Estimated by a model fitted to DFT

1. cubic AlP(110)/tetragonal CuAlSe₂(110): ML-estimated r2SCAN+rVV10 ideal work of separation (W_sep) 1.73 J m-2
2. Pm-3m NdHg(110) on P63/m Nb3Te4(10-10): ML-estimated r2SCAN+rVV10 ideal work of separation (W_sep) 1.54 J m-2
3. CrB-type NiB(010)/cubic Ca₃SnO(100): ML-estimated r2SCAN+rVV10 (remark: this method failed a lab check: work of separation) ideal work of separation (W_sep) 1.19 J m-2
4. Pd(111)/SiC(112̄0) (4H type) interface: ML-estimated r2SCAN+rVV10 (remark: this method failed its lab check) separation work 3.76 J m-2
5. P63/mmc Dy(0001) on R-3 La4Ti3O12(01-12): ML-estimated r2SCAN+rVV10 (remark: this method failed a lab check: work of separation) ideal work of separation (W_sep) 2.02 J m-2
6. Nb(110)/Y-terminated aluminium diboride-structured YB₂(0001) interface: ML-estimated r2SCAN+rVV10 (remark: this method has passed no lab check, and failed one on pairs that react) separation work 2.61 J m-2
7. orthorhombic K₂PtS₂(001)/α-CdP₂(010): ML-estimated r2SCAN+rVV10 ideal work of separation (W_sep) 0.78 J m-2
8. monoclinic Pd₇Se₂(001)/cubic PtSn₂(111): ML-estimated r2SCAN+rVV10 ideal work of separation (W_sep) 2.18 J m-2
9. P63/mcm Hf5Si3(10-10) on Pm-3m ZrIr3(100): ML-estimated r2SCAN+rVV10 ideal work of separation (W_sep) 5.58 J m-2
10. cubic RuSi(110)/cubic CdS(110): ML-estimated r2SCAN+rVV10 ideal work of separation (W_sep) 1.38 J m-2
11. CoAl(110)/ζ-Fe2N-structured Mo₂C(101) interface: ML-estimated r2SCAN+rVV10 (remark: this method has passed no lab check, and failed one on pairs that react) separation work 3.74 J m-2
12. L21 Co₂FeAl(111)/cubic Ge(100): ML-estimated r2SCAN+rVV10 (remark: this method failed a lab check: work of separation) ideal work of separation (W_sep) 3.52 J m-2